Machine-learning estimates for real and hypothetical materials.

Compound & Symmetry & Case & Theory & Remark & Result \\
\hline
ScTiS4 & P2/m & - & ML-r2SCAN+rVV10 & - & shear modulus 21.0 GPa \\
SrO-ZrO₂-HfO₂ glass (molar ratio 53:38:9) & - & - & ML-r2SCAN with HSE06's shift & a learned potential made the glass; this method failed a lab check & predicted optical gap E_opt from Tauc extrapolation 5.17 eV \\
orthorhombic Sc₂MnAlBi & Cmcm & - & ML-r2SCAN+rVV10 & - & formation energy -0.48 eV per atom \\
Ra3Hf2Mg2Pa6N16 & P-1 & - & ML-DFT (r2SCAN) & - & high-frequency relative permittivity 7.43 \\
trigonal MgCoSb₈Pt₄Au & P3m1 & - & ML-DFT (r2SCAN) & - & formation energy -0.36 eV per atom \\
hexagonal C & P6₃/mmc & dilute-limit Cu incorporation & ML-r2SCAN+rVV10 & - & solution energy relative to the elemental solute 6.87 eV \\
Fm-3m CaF2(110) on P-421m BaSe3(001) & - & - & ML-r2SCAN+rVV10 with HSE06 band edges & - & Ev(CaF₂) - Ev(BaSe₃) -2.94 eV \\
monoclinic Mg(HSO₄)₂ & P2₁/c & (011) slab & ML-DFT (r2SCAN) & - & valence band maximum below the vacuum level 8.27 eV \\